# ML estimates for real and hypothetical materials

When CuSe2(101) [Pnnm] on MnTe(10-10) [P6_3/mmc] is calculated with ML-r2SCAN+rVV10 with HSE06 band edges (remark: this method failed a lab check), the electron injection barrier is 0.91 eV. When HoRh(111) [Pm-3m] on TeO2(100) [P4_12_12] is calculated with ML-r2SCAN+rVV10 with HSE06 band edges (remark: this method failed a lab check; 4f levels left out), the electron injection barrier is 1.32 eV. When Pt3Si(110) [C2/m] on CaCN2(01-12) [R-3m] is calculated with ML-r2SCAN+rVV10 with HSE06 band edges (remark: this method failed a lab check), the electron injection barrier is 2.97 eV. We ran ML-r2SCAN+rVV10 with HSE06 band edges on Au(100) [Fm-3m] on SrO(100) [Fm-3m] (remark: this method failed a lab check) and found that its electron injection barrier is 3.01 eV. We ran ML-r2SCAN+rVV10 with HSE06 band edges on Sr(0001) [P6_3/mmc] on CdTe(110) [F-43m] (remark: this method failed a lab check) and found that its electron injection barrier is 0.04 eV. When Cu(100) [Fm-3m] on CaMg2Sb2(0001) [P-3m1], coincidence cell 3 is calculated with ML-r2SCAN+rVV10 with HSE06 band edges (remark: this method failed a lab check), the electron injection barrier is 0.49 eV. When YZn(110) [Pm-3m] on ZnAl2O4(100) [Fd-3m] is calculated with ML-r2SCAN+rVV10 with HSE06 band edges (remark: this method failed a lab check), the electron injection barrier is 1.94 eV. We ran ML-r2SCAN+rVV10 with HSE06 band edges on SrGa4(112) [I4/mmm] on LiRhO2(0001) [R-3m] (remark: this method failed a lab check) and found that its electron injection barrier is 1.30 eV. We ran ML-r2SCAN+rVV10 with HSE06 band edges on C2/m TaAs2(20-1) on Fm-3m MgO(100), fit 2 (remark: this method failed a lab check) and found that its electron injection barrier is 4.93 eV. When Pm-3m YPt3(111) on I4mm Pb2ZrTiO6(110) [perovskite (100)] is calculated with ML-r2SCAN+rVV10 with HSE06 band edges (remark: this method failed a lab check), the electron injection barrier is 0.86 eV. We ran ML-r2SCAN+rVV10 with HSE06 band edges on I41/amd Sn(110) on Fm-3m MgS(100) (remark: this method failed a lab check) and found that its electron injection barrier is 2.19 eV. We ran ML-r2SCAN+rVV10 with HSE06 band edges on CuAl2(211) [I4/mcm] on NaInSe2(01-12) [R-3m] (remark: this method failed a lab check) and found that its electron injection barrier is 0.08 eV. We ran ML-r2SCAN+rVV10 with HSE06 band edges on Ir4Si5(001) [P2_1/m] on Li3TaO4(010) [C2/c] (remark: this method failed a lab check) and found that its electron injection barrier is 1.27 eV. When P4/mmm TaRu(110) on C2/c Bi2Se3O10(110) is calculated with ML-r2SCAN+rVV10 with HSE06 band edges (remark: this method failed a lab check), the electron injection barrier is 1.55 eV. When P63/mmc Co(10-11) on C2/c Ta2O5(100), fit 2 is calculated with ML-r2SCAN+rVV10 with HSE06 band edges (remark: this method failed a lab check), the electron injection barrier is 0.78 eV. We ran ML-r2SCAN+rVV10 with HSE06 band edges on Pnma Ni2Si(100) on Pnma ScAlO3(110), fit 3 (remark: this method failed a lab check) and found that its electron injection barrier is 2.73 eV. When NbAu2(10-10) [P6/mmm] on Sr3SiO(100) [Pnma] is calculated with ML-r2SCAN+rVV10 with HSE06 band edges (remark: this method failed a lab check), the electron injection barrier is 0.59 eV. We ran ML-r2SCAN+rVV10 with HSE06 band edges on Pa-3 PdAs2(100) on P-4m2 Si3Ge(112) [diamond structure (110)] (remark: this method failed a lab check) and found that its electron injection barrier is 0.52 eV. When ScAs(100) [Fm-3m] on Al5C3N(0001) [P6_3/mmc] is calculated with ML-r2SCAN+rVV10 with HSE06 band edges (remark: this method failed a lab check), the electron injection barrier is 1.18 eV. When YSi2(001) [I4_1/amd] on KCl(100) [Fm-3m] is calculated with ML-r2SCAN+rVV10 with HSE06 band edges (remark: this method failed a lab check), the electron injection barrier is 3.04 eV. When Zr3AlN(001) [Cmcm] on Cu2CdSiSe4(010) [Pmn2_1] is calculated with ML-r2SCAN+rVV10 with HSE06 band edges (remark: this method failed a lab check), the electron injection barrier is 0.49 eV. We ran ML-r2SCAN+rVV10 with HSE06 band edges on IrO2(110) [P4_2/mnm] on Cu2HgSiSe4(010) [Pmn2_1] (remark: this method failed a lab check) and found that its electron injection barrier is 0.32 eV. We ran ML-r2SCAN+rVV10 with HSE06 band edges on TaO2(100) [P4_2/mnm] on KNbO3(010) [Amm2] (remark: this method failed a lab check) and found that its electron injection barrier is -0.18 eV. When ZrAl3(101) [I4/mmm] on InAs(110) [F-43m] is calculated with ML-r2SCAN+rVV10 with HSE06 band edges (remark: this method failed a lab check), the electron injection barrier is -0.39 eV. When Cr2AlC(0001) [P6_3/mmc] on AlN(10-10) [P6_3mc] is calculated with ML-r2SCAN+rVV10 with HSE06 band edges (remark: this method failed a lab check), the electron injection barrier is 2.77 eV. When MnSb(10-10) [P6_3/mmc] on BaTiO3(100) [Amm2] is calculated with ML-r2SCAN+rVV10 with HSE06 band edges (remark: this method failed a lab check), the electron injection barrier is 0.48 eV. We ran ML-r2SCAN+rVV10 with HSE06 band edges on CuTe(001) [Pmmn] on Ca4Bi2O(001) [I4/mmm] (remark: this method failed a lab check) and found that its electron injection barrier is 1.41 eV. When Zr3O(0001) [R-3c] on RbLaS2(10-14) [R-3m] is calculated with ML-r2SCAN+rVV10 with HSE06 band edges (remark: this method failed a lab check), the electron injection barrier is 0.26 eV. When B13C2(0001) [R-3m] on InN(10-10) [P6_3mc] is calculated with ML-r2SCAN+rVV10 with HSE06 band edges (remark: this method failed a lab check), the electron injection barrier is -0.77 eV. We ran ML-r2SCAN+rVV10 with HSE06 band edges on Cr(110) [Im-3m] on BaS(100) [Fm-3m] (remark: this method failed a lab check) and found that its electron injection barrier is 0.09 eV. When NbSb2(001) [C2/m] on GaN(11-20) [P6_3mc] is calculated with ML-r2SCAN+rVV10 with HSE06 band edges (remark: this method failed a lab check), the electron injection barrier is 0.98 eV. When BaMoO3(110) [Pm-3m] on BaS3(100) [P-42_1m], coincidence cell 2 is calculated with ML-r2SCAN+rVV10 with HSE06 band edges (remark: this method failed a lab check), the electron injection barrier is 1.01 eV.